ML-r2SCAN+U gives LiNiNbO4 (space group P4122, no. 91) an electron effective mass of 3.0 electron masses.
ML-DFT (r2SCAN) predicts that a film of ZrNi3 on Ga2AsSb(110) has an interface energy of 0.69 J/m².
ML-r2SCAN+rVV10 predicts that Rb2NaAlAs2 (space group Ibam) has a hole mass of 1.42 m_e.
ML-r2SCAN+U gives Rb13Fe17O32 (space group P4/nmm, no. 129) a predicted band gap of 1.94 eV.
ML-hybrid DFT (HSE06) predicts that α-praseodymium metaborate (remark: without LO-TO splitting) has a highest zone-center phonon of 1471 cm⁻¹.
ML-DFT (r2SCAN) gives Zr6ON (10-10) (space group P-31c, no. 163) a surface energy of 1.89 J/m².
ML-hybrid DFT (HSE06) predicts that a-Mg0.57Si0.17Y0.15Ta0.11O1.41 (remark: a learned potential made the glass) has a predicted gap with tail states of 5.15 eV.
ML-hybrid DFT (HSE06) gives Sb3AsW4Se15S5 (space group P-1, no. 2) a predicted band gap of 1.41 eV.
ML-DFT (r2SCAN) predicts that B5O3N3 (space group P-62m, no. 189) has an electronic permittivity by r2SCAN of 3.04.
ML-DFT (r2SCAN) predicts that crystalline Ta3HfN4/amorphous HfO2, interfacial oxygen 4.5 nm⁻² (remark: a learned potential made the glass; this method failed a lab check) has an effective work function of 4.46 eV.
ML-r2SCAN+rVV10 predicts that monolayer BiOBr on HfN(100) has a unrelaxed work of separation of 0.97 J/m².
ML-DFT (r2SCAN) gives V3ZnIr2PdPt3 (space group P3m1, no. 156) a plasma frequency of 3.15 eV.
ML-DFT (r2SCAN) predicts that Ca4HfCd2Cu2O12 (space group P1, no. 1) has a shear modulus of 51 GPa.
ML-r2SCAN+rVV10 with HSE06 band edges predicts that I-42d CdGeAs2(100) on P21/m ZrSe3(001) has a valence offset (film less substrate) of 0.59 eV.
an ML model of a dielectric-dependent hybrid + SOC predicts that the interface of La0.5Y0.5ScO3 with PbZr0.25Ge0.75O3, (001) orientation, at the in-plane lattice constant of LaAl0.75Sc0.25O3 (remark: this method failed a lab check) has an electron barrier from the first layer into the second of -2.25 eV.
ML-DFT (r2SCAN) gives CaNd4MgO6 (space group Immm) a plasma frequency of 3.44 eV.
ML-r2SCAN+rVV10 with HSE06 band edges gives the HoN(100) [Fm-3m]/WSe2(0001) [P63/mmc] heterojunction, coincidence cell 2 (remark: 4f levels left out) a valence offset (film less substrate) of 0.79 eV.
ML-r2SCAN+rVV10 gives the single-layer HfS2/HfTe2 interface a unrelaxed work of separation of 0.22 J/m².
ML-DFT (r2SCAN) gives Pd7Y3Zn2 (space group Fmmm, no. 69) a formation energy of -0.80 eV per atom.
ML-r2SCAN+D3 predicts that a-Ga0.07Si0.07Se0.58S0.28 (remark: a learned potential made the glass) has a formation energy of -0.14 eV/atom.
ML-r2SCAN+rVV10 with HSE06 band edges predicts that the BP(110) [F-43m]/SnO2(100) [P42/mnm] heterojunction has a valence offset (film less substrate) of 2.74 eV.
ML-r2SCAN+rVV10 predicts that Bi3SbGe2 (131) (space group C2/c, no. 15) has a surface energy of 0.47 J/m².
ML-r2SCAN+U+rVV10 gives SrSi2O5 (space group C2/m) a shear modulus of 66 GPa.
ML-DFT (r2SCAN) predicts that SbTe3 (space group C2) has a predicted band gap of 0.23 eV.
ML-HSE06 + SOC predicts that the interface of Si0.3125Ge0.6875 with Ge, (001) orientation, at the in-plane lattice constant of Si0.75Ge0.25 (remark: this method failed a lab check) has a hole barrier from the first layer into the second of -0.34 eV.
ML-r2SCAN+rVV10 gives Pb4FeO4(PO4) (space group P-1, no. 2) a shear modulus of 23.4 GPa.
ML-DFT (r2SCAN) gives SrCGe (space group Pnma) a plasma frequency of 1.64 eV.
ML-r2SCAN with hybrid band edges gives amorphous BeO on AlGaAs2 (remark: a learned potential made the glass; this method failed a lab check) an electron barrier of 2.72 eV.
ML-r2SCANh predicts that SrLaMgTaO6 (space group P21, no. 4) has a formation energy of -3.45 eV per atom.
ML-DFT (r2SCAN) gives La2Mg4RuRh (space group Amm2, no. 38) a formation energy of -0.33 eV per atom.
ML-DFT (r2SCAN) gives Sr2Au4Sn3Ge (space group P-4m2, no. 115) a shear modulus of 18.2 GPa.
ML-hybrid DFT (HSE06) gives CsB3 (space group P1, no. 1) a predicted band gap of 1.07 eV.